## trigonal Sr$_{20}$Zn$_8$Sn$_3$Mo (P3)
ML-DFT-r2SCAN results
R$_{min}$ at the reflectivity dip: 46.8 %

## Pd3Cu5 (Im-3m)
ML-DFT-r2SCAN results
R$_{min}$ at the reflectivity dip: 53.1 %

## rhombohedral Y$_3$Pd$_7$Ag$_2$ (R$\bar{3}$m)
ML-DFT-r2SCAN results
R$_{min}$ at the reflectivity dip: 56.1 %

## SmOs6Se8 (R-3)
ML-DFT-r2SCAN results
R$_{min}$ at the reflectivity dip: 39.4 %